{"compound": "monoclinic Cs₂Ge₂Se₅", "space_group": "C2/c, monoclinic", "system": "Csᵢ diffusion, ion charge: 2, path: the easiest", "method": "ML-r2SCAN+rVV10 on a learned potential's paths", "migration barrier [eV]": 0.3}
{"compound": "Na2SO4", "space_group": "Cmcm", "system": "S migration by the interstitial mechanism, charge: 3, path: the easiest", "method": "ML-HSE06 on a learned potential's paths", "migration barrier [eV]": 0.6}
{"compound": "tetragonal Mg₄HfN₄", "space_group": "I4̄, tetragonal", "system": "Mgᵢ diffusion, ion charge: 3, path: the easiest", "method": "ML-HSE06 on a learned potential's paths", "migration barrier [eV]": 1.1}
{"compound": "rhombohedral Y₂O₃", "space_group": "R3̄c, rhombohedral", "system": "vacancy-mediated yttrium self-diffusion, ion charge: 3, path: the easiest", "method": "ML-r2SCAN on a learned potential's paths", "migration barrier [eV]": 2.4}
{"compound": "Pb4Zr3TiO12", "space_group": "I4mm", "system": "Pb migration by the vacancy mechanism, charge: 2, path: the easiest", "method": "ML-r2SCAN on a learned potential's paths", "migration barrier [eV]": 3.0}
{"compound": "monoclinic Ca₂(PS₄)F", "space_group": "C2/c, monoclinic", "system": "vacancy-mediated calcium self-diffusion, ion charge: 2, path: the easiest", "method": "ML-HSE06 on a learned potential's paths", "migration barrier [eV]": 0.9}
{"compound": "Hf3ZrC2S2", "space_group": "P3m1", "system": "S migration by the vacancy mechanism, path: the easiest", "method": "ML-r2SCAN on a learned potential's paths", "migration barrier [eV]": 3.3}
{"compound": "Zr7Ru4CO24", "space_group": "Pnnm", "system": "O migration by the vacancy mechanism, charge: -2, path: the easiest", "method": "ML-r2SCAN on a learned potential's paths", "migration barrier [eV]": 0.9}
{"compound": "tetragonal Sr₃Ca₃N₄", "space_group": "P4/mmm, tetragonal", "system": "vacancy-mediated nitrogen self-diffusion, ion charge: -3, path: the easiest", "method": "ML-HSE06 on a learned potential's paths", "migration barrier [eV]": 1.3}
{"compound": "orthorhombic BaTlGa₅O₉", "space_group": "Imm2, orthorhombic", "system": "Baᵢ diffusion, ion charge: 2, path: the easiest", "method": "ML-r2SCAN on a learned potential's paths", "migration barrier [eV]": 0.8}
{"compound": "cubic Bi₂O₃", "space_group": "Ia3̄, cubic", "system": "vacancy-mediated bismuth self-diffusion, ion charge: 3, path: the easiest", "method": "ML-r2SCAN on a learned potential's paths", "migration barrier [eV]": 1.4}
{"compound": "orthorhombic CaNi₂Al(PO₄)₃", "space_group": "Imma, orthorhombic", "system": "Caᵢ diffusion, ion charge: 2, path: the easiest", "method": "ML-HSE06 on a learned potential's paths", "migration barrier [eV]": 0.7}
{"compound": "tetragonal Ba₂HfO₄", "space_group": "I4/mmm, tetragonal", "system": "vacancy-mediated barium self-diffusion, ion charge: 2, path: the easiest", "method": "ML-HSE06 on a learned potential's paths", "migration barrier [eV]": 1.7}
{"compound": "orthorhombic Zr₆Al₃MoPt₂₂", "space_group": "Cmmm, orthorhombic", "system": "Ptᵢ diffusion, path: the easiest", "method": "ML-r2SCAN on a learned potential's paths", "migration barrier [eV]": 0.9}
{"compound": "hexagonal AgIn₂AlO₅", "space_group": "P6̄m2, hexagonal", "system": "vacancy-mediated indium self-diffusion, ion charge: 1, path: the easiest", "method": "ML-HSE06 on a learned potential's paths", "migration barrier [eV]": 1.5}
{"compound": "cubic In₃GaN₄", "space_group": "P4̄3m, cubic", "system": "vacancy-mediated indium self-diffusion, ion charge: 3, path: the easiest", "method": "ML-r2SCAN+rVV10 on a learned potential's paths", "migration barrier [eV]": 1.8}
{"compound": "RbLiSe3O10", "space_group": "Pnma", "system": "Li migration by the interstitial mechanism, charge: 1, path: the easiest", "method": "ML-HSE06 on a learned potential's paths", "migration barrier [eV]": 0.5}
{"compound": "rhombohedral BaSiO₃", "space_group": "R3m, rhombohedral", "system": "vacancy-mediated barium self-diffusion, ion charge: 2, path: the easiest", "method": "ML-HSE06 on a learned potential's paths", "migration barrier [eV]": 2.5}
{"compound": "monoclinic CaZrBi₂S₆", "space_group": "P2₁/m, monoclinic", "system": "Biᵢ diffusion, ion charge: 1, path: the easiest", "method": "ML-HSE06 on a learned potential's paths", "migration barrier [eV]": 0.8}
{"compound": "orthorhombic Ba₂CuNi₄Ge₄", "space_group": "Cmcm, orthorhombic", "system": "vacancy-mediated barium self-diffusion, path: the easiest", "method": "ML-r2SCAN on a learned potential's paths", "migration barrier [eV]": 0.8}
{"compound": "V3Zn2PbO10", "space_group": "Pmm2", "system": "Zn migration by the vacancy mechanism, charge: 2, path: the easiest", "method": "ML-r2SCAN+U on a learned potential's paths", "migration barrier [eV]": 1.2}
{"compound": "rhombohedral ThPaO₄", "space_group": "R3̄m, rhombohedral", "system": "vacancy-mediated oxygen self-diffusion, path: the easiest", "method": "ML-r2SCAN on a learned potential's paths", "migration barrier [eV]": 1.4}
{"compound": "rhombohedral BaSbO₃", "space_group": "R3̄, rhombohedral", "system": "vacancy-mediated barium self-diffusion, ion charge: 2, path: the easiest", "method": "ML-HSE06 on a learned potential's paths", "migration barrier [eV]": 2.0}
{"compound": "Pb3(AsO4)2", "space_group": "C2/c", "system": "O migration by the vacancy mechanism, charge: -2, path: the easiest", "method": "ML-HSE06 on a learned potential's paths", "migration barrier [eV]": 0.5}
{"compound": "tetragonal Sr₆Ca₂Mg₇CoTe₁₁", "space_group": "P4₂/mmc, tetragonal", "system": "vacancy-mediated strontium self-diffusion, ion charge: 2, path: the easiest", "method": "ML-r2SCAN+rVV10 on a learned potential's paths", "migration barrier [eV]": 1.4}
{"compound": "triclinic MgBe₂Cd₄Ag₂O₈", "space_group": "P1̄, triclinic", "system": "vacancy-mediated oxygen self-diffusion, ion charge: -2, path: the easiest", "method": "ML-r2SCAN+U on a learned potential's paths", "migration barrier [eV]": 1.0}
{"compound": "monoclinic SrLa₂YS₄", "space_group": "P2/m, monoclinic", "system": "vacancy-mediated sulfur self-diffusion, path: the easiest", "method": "ML-r2SCAN on a learned potential's paths", "migration barrier [eV]": 2.3}
{"compound": "Cu2Nb2TeO10", "space_group": "Pbca", "system": "Cu migration by the interstitial mechanism, charge: 2, path: the easiest", "method": "ML-r2SCAN on a learned potential's paths", "migration barrier [eV]": 0.9}
{"compound": "La5RhTe4", "space_group": "I4/mmm", "system": "Rh migration by the interstitial mechanism, path: the easiest", "method": "ML-r2SCAN on a learned potential's paths", "migration barrier [eV]": 0.8}
{"compound": "YDyO3", "space_group": "Ibca", "system": "O migration by the vacancy mechanism, charge: -2, path: the easiest", "method": "ML-HSE06 on a learned potential's paths", "migration barrier [eV]": 1.0}
{"compound": "NaZr2N3", "space_group": "P63/mmc", "system": "Zr migration by the vacancy mechanism, charge: 2, path: the easiest", "method": "ML-r2SCAN on a learned potential's paths", "migration barrier [eV]": 2.6}
{"compound": "monoclinic LiY₂CuSe₄", "space_group": "P2/m, monoclinic", "system": "Yᵢ diffusion, ion charge: 1, path: the easiest", "method": "ML-r2SCAN+rVV10 on a learned potential's paths", "migration barrier [eV]": 1.3}